About these data: all values are estimated by a machine-learned model of the named method and are neither calculated nor measured. Some random noise has been added.

In surrogate r2SCAN, the work of separation associated with Au(001) deposited over H at a dose of 5.6e14 cm^-2 on tugarinovite-type MoO2(010) (remark: not checked against measurements) is 0.02 J/m².
Evaluating the total binding energy (energy released on assembling the neutral cluster from isolated neutral defects) for a vacancy whose nearest neighbours include two Be and two Ga in Ge with surrogate HSE06 gives 2.8 eV.
Note that the surrogate r2SCAN+rVV10 relaxed separation work for an interface holding F impurities at 7.2e14 cm⁻² between In(101) and SrMoO3(110) (cubic perovskite structure) (remark: this method has passed no lab check, and failed one on pairs that react) is about 0.64 J/m².
The pairwise binding energy for Li at a site normally held by Si paired with a single Ta interstitial at nearest-neighbour distance in silicon (remark: all defects neutral), according to surrogate HSE06, is 2.87 eV.
When one Zn atom in an interstitial position immediately neighbouring the W_B substitutional defect in cubic BN is treated with surrogate HSE06, the binding energy (drop in energy from two distant neutral defects to one neutral pair) is 0.7 eV.
For a pair of adjacent defects in zinc-blende GaAs comprising a single Mn interstitial and W on the Ga sublattice, the complex binding energy (sum of the two neutral formation energies minus that of the neutral pair) at the surrogate HSE06 level of theory is 1.7 eV.
Surrogate r2SCAN interface segregation energy (lowest-energy interface site minus semiconductor bulk site) for an interface between NiP3 (relaxed from COD 1526484) and Si(110) containing S on the Si sublattice (remark: an idealized interface): -1.8 eV.
Question: For one Nb atom in an interstitial position at the interface that Si(111) forms with TiAl (remark: an idealized interface), what is the segregation energy per dopant atom in surrogate r2SCAN? Answer: -2.5 eV.
Note on Bi on the O sublattice in the first coordination shell of one Na atom in an interstitial position in LaAlO3: neutral-pair binding energy with surrogate HSE06 is about 3.11 eV.
With exchange and correlation described by surrogate HSE06, the neutral-state binding energy for a complex of Ag occupying one Ge site and a single H atom replacing Ge at nearest-neighbour separation in SiGe is about 1.4 eV.
Density functional theory with surrogate HSE06 puts the defect-pair binding energy (all species neutral, positive for attraction) for the first-neighbour pair formed by interstitial Ag and a single Mg atom replacing Si in 4H-SiC at about 4.7 eV.
With surrogate r2SCAN+rVV10, the relaxed interfacial work of separation for CuAu(101) on rock salt-type LiF(001) with Cl at a coverage of 0.50 ML between them (remark: this method failed a lab check: a work of adhesion's change between two substrates) is about 0.3 J/m².
With the surrogate r2SCAN+rVV10 functional, the relaxed work of separation (impurity left on the energetically preferred surface) for an interface holding 1.1e15 atoms/cm² of O between AgMg(110) and ilmenite-type ZnTiO3(0001) (remark: this method failed a lab check: a work of adhesion's change between two substrates) works out to 1.1 J/m2.
For the neutral-state binding energy for a complex of Nb occupying one Ge site and the Cr_Ge substitutional defect at nearest-neighbour separation in germanium, the surrogate HSE06 value is about 2.02 eV.
Question: For Li at an interstitial site immediately neighbouring Y on the Ga sublattice in GaN, what is the binding energy (separated minus paired, all defects neutral) in surrogate HSE06? Answer: 0.43 eV.
In surrogate r2SCAN+rVV10, the relaxed work of separation (impurity left on the energetically preferred surface) associated with NiAl(110)/α-MoB-type WB(110) with an amount of N equivalent to 0.17 ML between film and substrate (remark: this method has passed no lab check, and failed one on pairs that react) is 2.7 J/m².
This section concerns Ca(111) bonded to TaN-ended ε-Fe2N-type Ta2N(-12-11) with Cr at 1.50 monolayer coverage in between (remark: this method has passed no lab check, and failed one on pairs that react), whose interfacial work of separation (both surfaces relaxed, impurity retained by the one that binds it more strongly) in surrogate r2SCAN+rVV10 is 2.7 J/m².
